Learned estimates of DFT results for known or invented materials.

## tetragonal intermetallic RuPd6Sn (#123)
ML-r2SCAN meta-GGA results
K: 181 GPa

## tetragonal Mg16Zn3CdAg2Au6 (#99)
ML-r2SCAN meta-GGA results
K: 65 GPa

## rhombohedral YHfAs2 (yttrium hafnium arsenide) (#166)
ML-r2SCAN meta-GGA results
K: 107 GPa

## Gd6Zr5Fe2CuRu5 (R3)
ML-r2SCAN meta-GGA results
K: 98 GPa

## trigonal Sr2Mg(CO3)3 (#159)
ML-r2SCAN meta-GGA results
K: 71 GPa

## La15Sc2Ge2Pt6 (P21/c)
ML-r2SCAN meta-GGA results
K: 48 GPa

## La2RuIr3P4 (P-4m2)
ML-r2SCAN meta-GGA results
K: 184 GPa

## triclinic C15H18ClNO (#2)
ML-r²SCAN+rVV10 results
K: 10 GPa

## orthorhombic intermetallic ZrTi2Co2Sn3 (#63)
ML-r2SCAN meta-GGA results
K: 114 GPa

## trigonal BeSb2O6 (#162)
ML-r2SCAN meta-GGA results
K: 182 GPa

## hexagonal intermetallic Sr6NbV3Sn8 (#194)
ML-r2SCAN meta-GGA results
K: 46 GPa

## tetragonal intermetallic PdPt4Cu4 (#139)
ML-r2SCAN meta-GGA results
K: 212 GPa

## Y2Pt3RhGa4 (P-4m2)
ML-r2SCAN meta-GGA results
K: 143 GPa

## CsCuAs (P4/nmm)
ML-r2SCAN meta-GGA results
K: 24 GPa

## rhombohedral Ba6SnSb7Rh8 (#146)
ML-r2SCAN meta-GGA results
K: 70 GPa

## tetragonal CaY3Mn4Si4 (calcium yttrium manganese silicide) (#99)
ML-r2SCAN meta-GGA results
K: 74 GPa